# Machine-learning estimates for possibly hypothetical materials

formula	symmetry	functional	bulk elastic modulus [GPa]
Hf2Nb3Ru8Zn5	I4/mmm	ML-r2SCAN+rVV10	214
MnBiNbO6	Cm	ML-r2SCAN+U	132
Co₃RuAg	C2/m	ML-DFT (r2SCAN)	174
MgRuIrO₆	P3̄1c	ML-DFT (r2SCAN)	159
Mn₄AgC₃	Cm	ML-DFT (r2SCAN)	149
K₃TaSe₄	I4̄3m	ML-r2SCAN+rVV10	20.5
Ca4Ga2Si2Pd3	P4/mmm	ML-r2SCAN+rVV10	66
Sc3Bi2S	P-3m1	ML-DFT (r2SCAN)	73